Surrogate-model predictions

| compound | symmetry | case | functional | migration barrier [eV] |
|---|---|---|---|---|
| Al5Y3O12 | No. 230 | interstitial vanadium diffusion, garnet, 3+ charge state | ML-estimated hybrid DFT (HSE06) | 1.16 |
| SiC | P63mc | N migration by the vacancy mechanism, 4H, on C's site, paired with a vacancy of C, charge +1 | estimated hybrid DFT (HSE06) | 4.28 |